Estimates, from a fitted model

# ML-estimated compression modulus [GPa]; ML-estimated Debye temperature [K]; ML-estimated volume per atom [Å³ per atom]
Mo₄O₉, 200 562 11.61
NdFeAsO0.92F0.08, 100 317 16.94
Ti₀.₈Mn₀.₂, 120 376 15.96
EuFeSi₃, 90 398 16.70
Nd₂(MoO₄)₃ (C2/c, monoclinic), 73 325 14.54
YNbSe₄, 53 229 24.5
Lu3AgP6O20, 80 398 13.57
MnCoGa, 130 391 12.57
ZrB3, 230 919 9.67
Si₃As, 66 418 20.3
Mo₃Sb₆.₅₃Te₀.₄₇, 110 285 22.2
CeMoO₄, 120 398 13.56
ZrCo₅, 170 390 12.92
La₈Cu₅, 39 148 27.9
NiFe(SiO₃)₂, 130 575 10.43
B(IO3)3, 30 245 14.27